compound & space group & theory & B0 [GPa] \\
\hline
monoclinic Ca₃Zn₂In₄ & C2/m, No. 12 & ML-r2SCAN meta-GGA & 45 \\